Cd8Zn8OSe7S8 (space group P1) | ML-r²SCAN | hole mass: 0.9 m_e
O6 Pd1 Sc2 Sr1 (space group P-1) | ML-r²SCAN | hole mass: 3 m_e
Ca1 F6 Pu1 (space group Pmmm) | ML-r²SCAN | hole mass: 17 m_e
Dy1 Rb1 Se2 (space group R-3m) | ML-r2SCAN+rVV10 | hole mass: 0.7 m_e
Al6 Li2 Na4 S3 Te9 (space group C2) | ML-r²SCAN | hole mass: 1.4 m_e
Ga3S3I (space group I4mm) | ML-r2SCAN+rVV10 | hole mass: 1.6 m_e
Sr11InSb9 (space group Cmmm) | ML-r2SCAN+rVV10 | hole mass: 0.6 m_e
Rb1 S3 Sc1 Zn1 (space group Cmcm) | ML-r2SCAN+rVV10 | hole mass: 0.8 m_e